Rh [Fm-3m], dilute Nb solute | ML-DFT (r2SCAN) | solution energy relative to the elemental solute: -2.0 eV
ScSb3Te6 [R-3m], point defect Sn_Te | ML-r2SCAN+rVV10 with HSE06 band edges (remark: further charges may be stable) | acceptor level (-1/0) above Ev: 0.1 eV
C12H33F12N6NaO12Se2 [P-1] | ML-r2SCAN+rVV10 | electron effective mass m*: 6 m0
silver aluminum telluride AgAlTe2 [Pmc21] | ML-hybrid DFT (HSE06) | ε_inf: 7.2
thorium silver phosphide ThAg2P2 [P-3m1], point defect N_P | ML-r2SCAN with HSE06 band edges (remark: further charges may be stable) | acceptor level (-1/0) above Ev: 1.1 eV
CaMg3Nb5 intermetallic [Cm] | ML-DFT (r2SCAN) | elastic shear modulus: 29 GPa
Rb2AgBe2TaO6 [C2/m], (11-1) surface | ML-DFT (r2SCAN) | ionization potential: 4.0 eV
1L-MoS2 with an amorphous SixHf1−xO2 (x = 0.9) overlayer | ML-r2SCAN with hybrid band edges (remark: a learned potential made the glass; this method failed a lab check) | electron barrier height: 3.1 eV
(001)-oriented Ni2Te4I surface [C2/m] | ML-r2SCAN+rVV10 | electron work function: 5.1 eV
amorphous Hf67W22Si11 oxide | ML-r2SCAN+rVV10 (remark: a learned potential made the glass) | E-modulus: 94 GPa
cadmium zinc sulfide CdZnS2 [Pna21], point defect N_S | ML-hybrid DFT (HSE06) (remark: further charges may be stable) | acceptor level (-1/0) above Ev: 0.6 eV
Y2Ge7Pd6Rh6 [P1] | ML-DFT (r2SCAN) | bulk modulus B: 161 GPa
AlSi2Te6 [C2/c] | ML-r2SCAN+rVV10 | bulk modulus B: 22 GPa
lutetium platinum iodide Lu6PtI10 [P-1] | ML-r2SCAN+rVV10 | hole effective mass: 1.3 m0
Zr5NiPb3 intermetallic [Amm2] | ML-DFT (r2SCAN) | bulk modulus B: 109 GPa
TiSiGe8Se12 [Cc], at 300 K | ML-DFT (r2SCAN) | lattice thermal conductivity without isotope scattering: 1.1 W/m-K
vanadium gallium silicide VGa3Si2 [P4/mbm] | ML-DFT (r2SCAN) | formation energy: -0.1 eV/atom
(110)-oriented Zr14AlIn7Si7N36 surface [I-4m2] | ML-r2SCAN+rVV10 | ionization potential: 5.0 eV
CaMgS2 [P4/mmm], La on Ca's site, in the growth that favours it most | ML-r2SCAN+rVV10 with HSE06 band edges (remark: further charges may be stable) | defect formation energy E^f for a mid-gap Fermi level: -0.3 eV
Ag5ZnGa4 [C2/m], (20-1) surface | ML-DFT (r2SCAN) | electron work function: 4.3 eV
W(C) alloy at 800 K | ML-DFT (r2SCAN) | GB segregation free energy: -2.8 eV
Ti2RuRh9 intermetallic [P4/mmm], (110) surface | ML-RPBE | energy of hydrogen adsorption with the revised Perdew–Burke–Ernzerhof (RPBE) functional: -0.6 eV
chromium(110) on top of tungsten monoboride (112) | ML-r2SCAN+rVV10 (remark: this method failed a lab check) | work of separation (WoS): 4.5 J m⁻²
Ba3SiO5 [I4/mcm], substitutional vanadium on the silicon site | ML-r2SCAN with HSE06 band edges (remark: further charges may be stable) | donor level (0/+1) above Ev: 2.8 eV
B [Fd-3m], interstitial Na | ML-r2SCAN with HSE06 band edges (remark: further charges may be stable) | donor level (0/+1) above Ev: 2.6 eV
Be2SeS [R3m] | ML-DFT (r2SCAN) | predicted band gap: 3.1 eV
(001)-oriented ZrFe5Ni2Pt3Au surface [Ima2] | an ML model of the study of adsorption in HSE06 (starting from r2SCAN's structures) | N adsorption energy (HSE06): -0.2 eV
InxGa1−xAs (x = 0.125)/In0.8125Ga0.1875As0.6875P0.3125 heterojunction, strained to In0.125Ga0.875As (001) | ML-HSE06 + SOC (remark: this method failed a lab check) | valence band offset Ev(In0.125Ga0.875As) − Ev(In0.8125Ga0.1875As0.6875P0.3125): -0.1 eV
Cu2ZnSiTe4 [I-42m], substitutional vanadium on the tellurium site, at the allowed chemical potentials that minimize its formation energy | ML-r2SCAN+rVV10 with HSE06 band edges (remark: further charges may be stable) | defect formation energy E^f for a mid-gap Fermi level: 2.8 eV
strontium(111) on top of titanium monosilicide (001) | ML-r2SCAN+rVV10 (remark: this method failed a lab check) | work of separation (WoS): 1.6 J m⁻²
tetragonal zirconium trialuminide (001) on a hexagonal beryllium oxide (10-10) substrate | ML-r2SCAN+rVV10 with HSE06 band edges (remark: this method failed a lab check) | φBn: 4.6 eV
amorphous SiO2/HfO2 with a mixed-oxide dipole layer (50% Ta, 50% Pr) | ML-DFT (r2SCAN) (remark: a learned potential made the glass; this method failed a lab check; the HfO2 is largely crystalline) | threshold voltage shift: -0.33 V